{"formula": "monoclinic C₁₅H₈AgCl₂FO", "sg": "Pc, No. 7", "xc": "ML-r2SCAN+rVV10", "hole density of states mass [m_e]": 6}
{"formula": "cubic Ac₂Ga₃P₄Os₂O₂₀", "sg": "P2₁3, No. 198", "xc": "ML-DFT-r2SCAN", "hole density of states mass [m_e]": 14}
{"formula": "orthorhombic Rb₃CaZn₂I₃F₆", "sg": "Cmcm, No. 63", "xc": "ML-r2SCAN+rVV10", "hole density of states mass [m_e]": 4}
{"formula": "monoclinic Tl₂SrUSe₄ (thallium strontium uranium selenide)", "sg": "P2/m, No. 10", "xc": "ML-r2SCAN+rVV10", "hole density of states mass [m_e]": 1.4}
{"formula": "FrRbNaGaSb2", "sg": "Cc", "xc": "ML-r2SCAN+rVV10", "hole density of states mass [m_e]": 1.8}
{"formula": "tetragonal Rb₂AlCl₅ (rubidium aluminum chloride)", "sg": "P4/mmm, No. 123", "xc": "ML-DFT-r2SCAN", "hole density of states mass [m_e]": 5}
{"formula": "trigonal Rb₂OsF₆ (rubidium osmium fluoride)", "sg": "P3̄m1, No. 164", "xc": "ML-DFT-r2SCAN", "hole density of states mass [m_e]": 22}
{"formula": "Mg2NbWN5", "sg": "Cmc21", "xc": "ML-DFT-r2SCAN", "hole density of states mass [m_e]": 2.4}